Estimates, from a fitted model

# ML-estimated highest phonon frequency [cm-1]; ML-estimated formation enthalpy [eV atom⁻¹]; ML-estimated coefficient of thermal conductivity [W m⁻¹ K⁻¹]
Cs3Rb2NaYCl9: 260 -2.39 0.495
CNaOSe: 1700 -0.98 1.68
O$_{20}$S$_{5}$ZnZr$_{2}$: 1300 -2.03 2.50
Mg$_{3}$O$_{13}$P$_{4}$: 1200 -2.82 5.2
CoNiO: 450 -0.79 19.9
Sr$_{0.9}$Ni$_{0.1}$CrO$_{4}$: 950 -2.33 2.54
Au$_{2}$Ge$_{2}$Nd: 230 -0.57 21.0
Ba9ScVCu6O19: 700 -2.38 1.53
Y3In5O12: 660 -2.70 7.3
TeS$_{2}$ (tellurium disulfide): 380 0.00 1.79
Bi$_{2}$Fe$_{6}$N$_{2}$O$_{5}$S$_{4}$: 810 -0.84 3.09
CoFLi$_{2}$O$_{4}$V: 950 -2.33 2.31
trigonal Cs$_{2}$O$_{2}$Pt (P$\bar{3}$m1): 550 -1.21 1.54
B$_{2}$C$_{2}$CaO$_{8}$: 1600 -2.32 3.27
Ag$_{3}$ISe: 190 -0.19 0.258
Ba2InSbO6: 750 -2.51 5.9
BiGa$_{3}$O$_{6}$: 850 -1.93 2.99
LaLi$_{3}$O$_{3}$: 630 -2.70 3.25
Pr$_{0.02}$Sm$_{0.98}$AsO$_{4}$: 860 -2.70 6.1
KRu$_{0.16}$W$_{1.84}$O$_{6}$: 1000 -2.22 2.04
Ge$_{2}$K$_{2}$Pd$_{3}$S$_{2}$Se$_{8}$: 370 -0.56 1.14
AgP3H2O9: 2300 -1.91 1.47
cubic MnCo$_{1.68}$Al$_{0.32}$O$_{4}$ (Fd$\bar{3}$m): 700 -1.84 4.40
B$_{3}$N: 1300 -0.51 66